{"formula": "WMo4Rh5", "sg": "P4/mmm", "xc": "ML-r2SCAN", "plasma frequency [eV]": 7.13}
{"formula": "Pt₃CuZnNb₃", "sg": "P-3m1, no. 164", "xc": "ML-r2SCAN", "plasma frequency [eV]": 4.55}
{"formula": "Ni₂Fe₂SbS", "sg": "P3m1, no. 156", "xc": "ML-r2SCAN", "plasma frequency [eV]": 2.69}
{"formula": "ZnPd₂Ti", "sg": "Fm-3m, no. 225", "xc": "ML-r2SCAN", "plasma frequency [eV]": 4.62}
{"formula": "Pt₃Cu₅", "sg": "C2/m, no. 12", "xc": "ML-r2SCAN", "plasma frequency [eV]": 5.33}
{"formula": "NiY3Te", "sg": "P21/m", "xc": "ML-r²SCAN+rVV10", "plasma frequency [eV]": 1.91}
{"formula": "Zn₂Mo₂Ti₅C₆", "sg": "P-3m1, no. 164", "xc": "ML-r2SCAN", "plasma frequency [eV]": 2.76}
{"formula": "Cu₃CaRb₂F₁₂", "sg": "R-3m, no. 166", "xc": "ML-r2SCAN", "plasma frequency [eV]": 1.22}